Estimated by a model fitted to DFT

Within ML-estimated r2SCAN+rVV10, Im-3m Cs(100) on I4/mmm Ba2ZnN2(101) (remark: this method failed a lab check: work of separation) is found to have a work of separation of 0.5 J/m2.

the TaTe4(100)/Bi2MgO6(100) interface was studied in ML-estimated r2SCAN+rVV10 (remark: this method failed a lab check: work of separation), where its work of separation equals 1.2 J/m2.

Within ML-estimated r2SCAN+rVV10, Au(111)/MoO3(100) (molybdite structure) (remark: this method failed a lab check: a work of adhesion's change between two substrates) is found to have a work of separation of 0.5 J/m2.

Within ML-estimated r2SCAN+rVV10, the β-Co(111)/Sb2Te3(0001) interface (remark: this method failed a lab check: work of separation) is found to have a work of separation of 1.4 J/m2.